Estimates from a network trained on simulations for possibly hypothetical materials (not first-principles results):

## KPt4As2 in R32
ML-r²SCAN results
estimated band-gap energy: 0.00 eV